compound; theory; valence offset (film less substrate) [eV]
orthorhombic OsAs2(010) on cubic AgCl(100); ML-r2SCAN+rVV10 with HSE06 band edges; 0.53
orthorhombic BeSiN2(010) on tetragonal GeO2(100); ML-r2SCAN+rVV10 with HSE06 band edges; 1.20
Pnnm FeP2(010) on I-42d CuBS2(101); ML-r2SCAN+rVV10 with HSE06 band edges; -0.30
tetragonal NaMgAs(001) on tetragonal Cs2HgO2(001); ML-r2SCAN+rVV10 with HSE06 band edges; 2.37
trigonal MgI2(0001) on cubic Rb2SnCl6(100); ML-r2SCAN+rVV10 with HSE06 band edges; 0.16
orthorhombic Ta3N5(001) on tetragonal PtS(110); ML-r2SCAN+rVV10 with HSE06 band edges; -0.72
tetragonal ZnP2(001) on TiO2(112) (I41/amd); ML-r2SCAN+rVV10 with HSE06 band edges; 2.70
I4/mmm Sr2TiO4(001) on I-4 Cu2ZnSnS4(001), fit 2; ML-r2SCAN+rVV10 with HSE06 band edges; -1.76
cubic SrCl2(111) on tetragonal HfO2(100), lattice match 2; ML-r2SCAN+rVV10 with HSE06 band edges; -0.25
cubic LiBr(100) on cubic AgCl(100); ML-r2SCAN+rVV10 with HSE06 band edges; -0.79
cubic CdSe(111)A on trigonal GaPO4(0001); ML-r2SCAN+rVV10 with HSE06 band edges; 2.68
orthorhombic AlO2H(100) on rhombohedral CaSnO3(0001); ML-r2SCAN+rVV10 with HSE06 band edges; -1.41
tetragonal AlGaAs2(100) [zincblende (110)] on cubic C(110); ML-r2SCAN+rVV10 with HSE06 band edges; -0.02
orthorhombic CaNb2O6(100) on tetragonal MgF2(100); ML-r2SCAN+rVV10 with HSE06 band edges; 4.89
monoclinic In2Si2O7(110) on orthorhombic LaRhO3(110); ML-r2SCAN+rVV10 with HSE06 band edges; -2.38
Ia-3 In2O3(100) on F-43m ZnTe(111)B; ML-r2SCAN+rVV10 with HSE06 band edges; -2.40
tetragonal AgGaTe2(101) on monoclinic BiVO4(010); ML-r2SCAN+rVV10 with HSE06 band edges; 2.58
P21/m PbTi3O7(001) on P2/c Lu2WO6(001); ML-r2SCAN+rVV10 with HSE06 band edges; 1.30
cubic ZnTe(110) on cubic GeSe(100); ML-r2SCAN+rVV10 with HSE06 band edges; -0.67
tetragonal La2O2Te(103) on cubic ThO2(111); ML-r2SCAN+rVV10 with HSE06 band edges; 2.86
orthorhombic Na2S5(110) on monoclinic Al2O3(100); ML-r2SCAN+rVV10 with HSE06 band edges; 2.46
rhombohedral Ba3Nb2O8(01-12) on trigonal SiO2(01-11); ML-r2SCAN+rVV10 with HSE06 band edges; 1.36
rhombohedral NiBr2(0001) on rhombohedral Ba3V2O8(0001); ML-r2SCAN+rVV10 with HSE06 band edges; -1.28
rhombohedral MoS2(0001) on hexagonal YCuO2(11-22); ML-r2SCAN+rVV10 with HSE06 band edges; 0.02